Estimates, from a fitted model

# ML-estimated formation enthalpy [eV/atom]; ML-estimated bulk modulus [gigapascals]
Nb5In3 is -0.07 140
H4 N1 O8 S2 Sc1 is -1.60 34
GaN<sub>0.49</sub>As<sub>0.51</sub> is -0.40 110
Ge2 Y1 is -0.66 76
AsF2KO2 (Pca21) is -2.14 23
Al4 Ni1 is -0.32 110
Fe3 Tl1 (Fm-3m, No. 225) is 0.21 100
B6 Pt1 is -0.12 230
Ce1 Rh5 (P6/mmm, No. 191) is -0.35 190
Ag1 Sn1 is -0.01 62
Ge1 Mo1 O4 is -1.97 220
As3 N1 (Pm-3n, No. 223) is 0.14 47
Au1 Br1 O1 is -0.10 39
Re<sub>0.83</sub>Ru<sub>0.17</sub> is -0.08 360
Ba2Al3GeP5 is -0.92 57
F8 Rb2 Te1 is -2.53 15
As4 O5 is -1.29 17
Lu1 Rh3 is -0.56 180
Li6Be3HgCl13 is -1.80 20
Cr1 Cs2 S4 is -1.06 14
H4 Rb2 Zn1 is -0.31 14
Pr1 S6 Se3 Tm2 Y3 is -2.30 66
Cu1 N1 O4 (Pnma, No. 62) is -0.32 19
C2 Mn3 is -0.11 200
F1 Fe1 Se1 is -1.34 54
Mn2 Tm1 is -0.14 90
Fe1 H2 Mo1 O5 is -1.56 46
Ag1 F5 Li1 Sm1 is -3.18 67
Ag1 K1 Te1 is -0.70 26
Eu1 Pb2 is -0.59 40
In1 O2 Tl1 is -1.37 90
TbS2 is -1.97 90